compound & symmetry & case & theory & remark & result \\
\hline
a-Hf-Y-Al-O-N (cation ratio Hf:Y:Al = 59:23:18, N/(N+O) = 0.17) & - & - & ML-r2SCAN+rVV10 & a learned potential made the glass & E$_{form}$ -3.3 eV/atom \\
SiO$_2$ with a Cr$_3$Ta overlayer & - & - & ML-r2SCAN & a learned potential made the glass; this method failed a lab check & effective work function 4.0 eV \\
Sn$_3$Tb$_5$Sc & P6$_3$/mcm, hexagonal & - & ML-r2SCAN & - & rigidity modulus 38 GPa \\
Ga$_3$As$_3$Ir$_2$Rh$_{10}$ & Amm2, orthorhombic & - & ML-r2SCAN & - & rigidity modulus 84 GPa \\
La$_4$Ge$_2$O$_7$Se$_3$ & I4$_1$/amd, tetragonal & Se-site vacancy (VSe), at the chemical potential limit most favorable to the defect & ML-r2SCAN with HSE06 band edges & further charges may be stable & defect formation energy at mid-gap 1.4 eV \\
a-Zr-La-B-O-N (cation ratio Zr:La:B = 48:28:24, N/(N+O) = 0.05) & - & - & ML-r2SCAN with HSE06's shift & a learned potential made the glass; this method failed a lab check & estimated band gap energy by the Tauc method 4.6 eV \\
LaTeBr & P4/nmm & - & ML-r2SCAN and r2SCAN+rVV10 & - & low-frequency dielectric constant 16 \\
AlY$_3$Se$_6$ & P2/c, monoclinic & - & ML-r2SCAN+rVV10 & - & estimated band gap 1.8 eV \\
tungsten sulfoselenide (WSeS) & P$\bar{3}$m1, trigonal & - & ML-r2SCAN and r2SCAN+rVV10 & - & low-frequency dielectric constant 11 \\
Y$_3$Al$_5$O$_{12}$(110) (Ia$\bar{3}$d)/ZnSe(110) (F$\bar{4}$3m) & - & - & ML-r2SCAN+rVV10 & this method failed a lab check & work of separation W$_{sep}$ 1.2 J/m^2 \\
a-Ge–Te–Se (28 at.% Ge, 26 at.% Te and 46 at.% Se) & - & - & ML-r2SCAN+rVV10 & a learned potential made the glass & density 4.6 g/cm³ \\
CdZn4Te4S & Fddd & neutral Te vacancy, Te-rich & ML-HSE06 & - & formation energy E$_f$ 2.8 eV \\